However they are worded, all statements below give machine-learned estimates of the named method's results, not calculations or measurements. Some random noise has been added.

The value we adopt for the estimated DFT-r2SCAN relaxed work of separation (impurity left on the energetically preferred surface) of the Cu(111)/SiO$_{2}$(101) (α-cristobalite structure) interface after the addition of C impurities at 6.1e14 cm⁻² (remark: not checked against measurements) is 0.1 J m-2.
When the Tl(0001)/W$_{2}$C(101) (ζ-Fe2N structure) interface with B at an areal density of 6.3 nm^-2 (remark: this method has passed no lab check, and failed one on pairs that react) is treated with estimated r²SCAN+rVV10, the work of separation after relaxation is about 1.4 J m-2.
Method: estimated DFT-r2SCAN; property: interfacial work of separation (both surfaces relaxed, impurity retained by the one that binds it more strongly); structure: a film of Al(111) on Ti-ended TiB$_{2}$(0001) (aluminium diboride structure) with 5.4 atoms/nm² of O at the interface (remark: not checked against measurements); value: 2.45 J m-2.
The value we adopt for the estimated r²SCAN+rVV10 work of separation (relaxed, with the impurity staying on whichever surface gives the lower energy) of the Ag(001)/Ga$_{2}$O$_{3}$(100) (β-gallia structure) boundary decorated with Zr at a coverage of 0.56 ML (remark: this method failed a lab check: a work of adhesion's change between two substrates) is 1.60 J m-2.
At the estimated DFT-r2SCAN level, the relaxed work of separation for the CoAl(110)/Co-ended CoSi(111) (FeSi structure) junction incorporating 1.3e15 atoms/cm² of Cl (remark: not checked against measurements) is 0.6 J m-2.
Applied to WSi$_{2}$(001) (molybdenum disilicide structure) coated with Ag(001), with 1.2e15 P atoms per square centimetre at the boundary (remark: not checked against measurements), estimated DFT-r2SCAN gives the relaxed adhesion energy (work per area to split the interface, minimized over which surface keeps the impurity) as 0.66 J m-2.
Estimated work of separation (relaxed separated slabs minus the joined interface, per unit area, with the impurity on its preferred side) for a layer of Ag(001) on a substrate of IrO$_{2}$(100) (rutile structure) with O at an areal density of 7.1 nm^-2 sandwiched between them (remark: not checked against measurements) (estimated DFT-r2SCAN): 1.47 J m-2.
Estimated work of separation (relaxed, with the impurity staying on whichever surface gives the lower energy) for a film of Ru(0001) on B-ended NbB$_{2}$(0001) (aluminium diboride structure) with 10.3 N atoms per square nanometre at the interface (remark: this method has passed no lab check, and failed one on pairs that react) (estimated r²SCAN+rVV10): 2.60 J m-2.
The estimated DFT-r2SCAN data give the work of separation for Re(0001) deposited over 12.0 atoms of Cl per square nanometre on Ta-ended Ta$_{2}$B(001) (CuAl2 structure) (remark: not checked against measurements) as 0.5 J m-2.
The film-substrate work of separation (including relaxation, with the impurity remaining on the surface where it is more stable) obtained with estimated DFT-r2SCAN for the Ga(010)/TiO$_{2}$(110) (rutile structure) boundary decorated with 9.6e14 H atoms per square centimetre (remark: not checked against measurements) is 0.34 J m-2.
Using estimated r²SCAN+rVV10, we find that the relaxed work of separation (impurity left on the energetically preferred surface) for the Ru(0001)/HfO$_{2}$(001) (baddeleyite structure) stack with an amount of Cl equivalent to 1/3 ML between the layers (remark: this method failed a lab check: a work of adhesion's change between two substrates) is 0.5 J m-2.
The predicted relaxed work of separation (cost per unit area of detaching the film, with the impurity on the more favourable face) for the Ir(111)-on-RuO$_{2}$(110) (rutile structure) interface carrying 1.4e15 N atoms per square centimetre (remark: not checked against measurements), using estimated DFT-r2SCAN, is 0.1 J m-2.
What does estimated DFT-r2SCAN give for the relaxed work of adhesion of a film of Fe(110) on Sn-ended Zr$_{2}$SnC(0001) (211 MAX structure) with 13.8 atoms/nm² of N at the interface (remark: not checked against measurements)? 0.1 J m-2.
The estimated DFT-r2SCAN data give the separation energy per unit area (after relaxation, impurity kept on the side that minimizes the energy) for the Cr(110)/Pb-ended PbTiO$_{3}$(100) (tetragonal perovskite structure) boundary decorated with 0.62 ML of H (remark: not checked against measurements) as 0.4 J m-2.
